formula	space group	functional	current spin polarisation P [%]
hexagonal Ni₅Ge₁₀Ir₁₂Pt₈	P6̄m2, No. 187	ML-DFT (r2SCAN)	16
monoclinic Y₄RuBi	C2/c, No. 15	ML-DFT (r2SCAN)	0
monoclinic Y₂NiZn₃	Cm, No. 8	ML-DFT (r2SCAN)	7
hexagonal GaCoGe₂Pd₅	P6/mmm, No. 191	ML-DFT (r2SCAN)	29
hexagonal Fe₃Ru₁₃B₂	P6/mmm, No. 191	ML-DFT (r2SCAN)	2
orthorhombic FeRu₂Pt₅	Fmmm, No. 69	ML-DFT (r2SCAN)	4
monoclinic Au₃PaCr₂Se₆	C2/m, No. 12	ML-DFT (r2SCAN)	59
monoclinic YZr₂Fe₉Ir₅Ru₄	P2/m, No. 10	ML-DFT (r2SCAN)	20